A fitted model's guesses for real and hypothetical materials:

Crystal	Symmetry	Case	Functional	Remark	Result
La2TiCo16	R3m	-	ML-r²SCAN	probably metallic, and in good metals electrons carry most of the heat	κ_ph,min 0.97 W m-1 K-1
Y3UO6Cl3	P63/m	absolute temperature 300 K	ML-r²SCAN	-	C_V per unit volume 2.24 MJ/(m³ K)
La8Mg4InGe6Pd6	Pmm2	-	ML-r²SCAN	-	λ × ρ_0 38.1 ×10⁻¹⁶ Ω m²
Eu3CsO	Pm-3m	-	ML-r²SCAN	-	magnitude of the spin polarization at the Fermi level 34.0 %